ML-r2SCAN predicts that a (0 0 1)-oriented surface of FeAgSb [#129] has a work function of 4.13 eV.
ML-r2SCAN+D3 gives S-Ge-Te glass (31 at.% Ge and 13 at.% Te, balance S) (remark: a learned potential made the glass) a formation energy of -0.21 eV/atom.
ML-r2SCAN predicts that a (3 1 0)-oriented surface of BaAlTaO$_{5}$ [#15] (from the bulk band edges) has an ionization potential of 6.85 eV.
an ML model of a dielectric-dependent hybrid + SOC gives PbSn0.5Ti0.5O3/LaScO3 on KTaO3(001) (remark: this method failed a lab check) an electron barrier from the first layer into the second of 2.28 eV.
ML-r2SCAN predicts that YHgS$_{2}$ [#26] has a mean lattice thermal conductivity with one isotope of each element at 300 K by the Boltzmann equation in r2SCAN of 1.19 W/(m K).
ML-r2SCAN gives Sr$_{4}$ZnNi$_{9}$Ge$_{2}$ [#11] a predicted band gap of 0.00 eV.
ML-r2SCAN predicts that MnZr deposited on amorphous HfSiO$_{4}$ (remark: a learned potential made the glass) has a unrelaxed work of separation of 2.37 J/m².
ML-r2SCAN with HSE06 band edges gives N on the O site (N$_{\mathrm{O}}$) in Gd$_{11}$O$_{15}$N [#1] (under the most favorable growth conditions for the defect) (remark: further charges may be stable) a formation energy with Fermi level in mid gap of 0.69 eV.